Gd11Ni4Ag9 (Cmmm, #65)
functional: ML-r²SCAN
cell volume per atom: 23 A^3/atom

Rb2TeSeS3 (P-1, #2)
functional: ML-r2SCAN+rVV10
cell volume per atom: 31 A^3/atom

TaRu10 (Cmcm)
functional: ML-r²SCAN
cell volume per atom: 14 A^3/atom

Rb2VCl3F3 (Pmmm, #47)
functional: ML-r2SCAN+U
cell volume per atom: 24 A^3/atom